Estimates from a network trained on simulations for materials that may not exist:

Crystal, Space group, Functional, Result
ZnBiGaO5, #15, ML-HSE06 hybrid DFT, high-frequency dielectric constant 4.28
K3Sr3AlSb4, #186, ML-r²SCAN and r²SCAN+rVV10, high-frequency dielectric constant 6.98
Ac2NpO6, #58, ML-r2SCAN meta-GGA, high-frequency dielectric constant 4.14
α-AgCuPO4, -, ML-r²SCAN and HSE06, high-frequency dielectric constant 3.51
cadmium sulfate, #63, ML-HSE06 hybrid DFT, high-frequency dielectric constant 2.71
Ag2BaSiO4, Pmn21, ML-r2SCAN meta-GGA, high-frequency dielectric constant ε∞ (r2SCAN) 3.91
BCrW2O8, #13, ML-r²SCAN+U and HSE06, high-frequency dielectric constant 5.82
NaAlP2S6, #163, ML-r2SCAN meta-GGA, high-frequency dielectric constant ε∞ (r2SCAN) 4.77
Ba2AcYIn2Te8, #82, ML-r2SCAN meta-GGA, high-frequency dielectric constant ε∞ (r2SCAN) 8.1
LiBC2O4F2, #160, ML-r2SCAN meta-GGA, high-frequency dielectric constant 2.04
Ra8SrCa3Se12, #19, ML-HSE06 hybrid DFT, high-frequency dielectric constant 4.78
NaZn2ScO4, #166, ML-r2SCAN meta-GGA, high-frequency dielectric constant ε∞ (r2SCAN) 3.87
lithium metaphosphate, #148, ML-r2SCAN meta-GGA, high-frequency dielectric constant ε∞ (r2SCAN) 2.71
BiSr3O2(SeO3)2Cl, #2, ML-HSE06 hybrid DFT, high-frequency dielectric constant 3.21
La4AlCr3O12, P-1, ML-r²SCAN+U and HSE06, high-frequency dielectric constant 4.70
K3Mn2O4, Cmcm, ML-r²SCAN and HSE06, high-frequency dielectric constant 3.32
BaCa2Ga6O12, #174, ML-PBE0, high-frequency dielectric constant 3.55
Sr3CaWO7, I41/amd, ML-HSE06 hybrid DFT, high-frequency dielectric constant 3.63
NaLaP4O12, #14, "ML-HSE06, on the structure from r²SCAN+rVV10", HSE06 electronic dielectric constant 2.55
Ca4Mo6Pd2O23, P4/ncc, ML-PBE0, high-frequency dielectric constant 3.92
PrGdO3, #62, ML-HSE06 hybrid DFT, high-frequency dielectric constant 4.09
BaCoW2O8, P1, ML-r²SCAN+U and HSE06, high-frequency dielectric constant 3.75
niobium pentoxide, #5, ML-r2SCAN meta-GGA, high-frequency dielectric constant ε∞ (r2SCAN) 5.83
AgH4BrO6·H2O, P-1, ML-HSE06 hybrid DFT, high-frequency dielectric constant 2.60
YSc3Al21P29, #2, ML-r²SCANh, high-frequency dielectric constant 9.1
CaSn2Po3, P21/m, ML-HSE06 hybrid DFT, high-frequency dielectric constant 20.0
LiSiB, #216, ML-r2SCAN meta-GGA, high-frequency dielectric constant ε∞ (r2SCAN) 11.4
Na4TeO5, #2, ML-r2SCAN meta-GGA, high-frequency dielectric constant ε∞ (r2SCAN) 2.88
Fr2ZnHg2I8, Imm2, ML-r²SCAN and r²SCAN+rVV10, high-frequency dielectric constant 4.25
Rb2ZnPH, P21/m, ML-r2SCAN meta-GGA, high-frequency dielectric constant 4.52
SrNdGaO4, Cmcm, ML-r2SCAN meta-GGA, high-frequency dielectric constant 4.10
C4H7N3O5S, P-1, ML-r²SCAN and r²SCAN+rVV10, high-frequency dielectric constant 2.72